Surrogate-model predictions for real and hypothetical materials:

1. triclinic As$_{3}$Br$_{12}$CuF$_{2}$Mn in P$\bar{1}$: ML-r2SCAN+rVV10 effective mass (holes) 8 m_e
2. hexagonal Co$_{3}$MnO$_{8}$ in P6$_{3}$mc: ML-r2SCAN+U effective mass (holes) 7 m_e
3. orthorhombic Ba$_{6}$F$_{26}$Mg$_{7}$ in Immm: ML-r2SCAN, quasi-harmonic to first order α$_{V}$/3 at 300 K (r2SCAN) 19 ppm/°C
4. largely disordered PbPd on amorphous Al2O3: ML-r2SCAN (remark: a learned potential made the glass) work per unit area to separate the interface without relaxation 0.3 J m⁻²
5. N3SO2F in P212121, (001) surface, from the bulk band edges: ML-HSE06 E$_{vac}$ − E$_{VBM}$ 9.1 eV
6. monoclinic Au$_{15}$BiLa$_{2}$(100) surface in P2$_{1}$: ML-RPBE E$_{ads}$(N) from RPBE 1.2 eV
7. cubic CrGaRhZn(100) surface in F$\bar{4}$3m: an ML model of the study of adsorption in HSE06+D4 (starting from r2SCAN's structures) F adsorption energy (HSE06+D4) -1.2 eV
8. monoclinic AsBaSe$_{3}$ in P2$_{1}$/c, Se-site N: ML-r2SCAN+rVV10 with HSE06 band edges (remark: further charges may be stable) acceptor ionization energy (0/-) 0.9 eV
9. Co(0001)–1L-WSSe (Se side down) interface: ML-r2SCAN+rVV10 with HSE06 band edges (remark: this method failed a lab check) barrier height Φ$_{Bn}$ 0.9 eV
10. orthorhombic Cu$_{9}$Ni$_{2}$Sc$_{2}$Y$_{2}$Zn$_{5}$ in Amm2: ML-r2SCAN resistivity ρ at 300 K 30 micro-ohm cm
11. amorphous Ge$_{31}$Se$_{69}$: ML-r2SCAN with HSE06's shift (remark: a learned potential made the glass; this method failed a lab check) estimated Tauc bandgap E$_{g}$ 1.6 eV
12. triclinic CoO$_{8}$RbSe$_{2}$ in P$\bar{1}$: ML-r2SCAN+U effective mass (holes) 6 m_e
13. Zn2CdMo2O8F2 in P1: ML-r2SCAN+rVV10 bulk modulus B 67 GPa
14. R$\bar{3}$ NiTiO$_{3}$(0001)/I4/mcm Ta$_{2}$Ni(110), fit 3: ML-r2SCAN+rVV10 (remark: this method failed a lab check) W$_{sep}$ 4.1 J m⁻²
15. amorphous Al$_{0.81}$B$_{0.11}$Nb$_{0.08}$O$_{0.377}$N$_{0.802}$: ML-r2SCAN+rVV10 (remark: a learned potential made the glass) formation energy per atom -1.8 eV per atom
16. Fm$\bar{3}$m Rh(111)/Fdd2 PtF$_{4}$(010) Schottky contact: ML-r2SCAN+rVV10 with HSE06 band edges (remark: this method failed a lab check) barrier height Φ$_{Bn}$ 1.2 eV